Calculated results with some random noise added

4H-carborundum, H(i)-C(i) associate
functional: approximate DFT-HSE06
complex binding energy for n-type limit, EF = Ec (energy cost of separating the pair): 0.97 eV

monoclinic HfO2 (space group P21/c), Si on Hf's site next to Si on Hf's site
functional: approximate DFT-HSE06
complex binding energy for Si(Hf)^0 + Si(Hf)^+ -> (Si(Hf)-Si(Hf))^+ (energy cost of separating the pair): 1.07 eV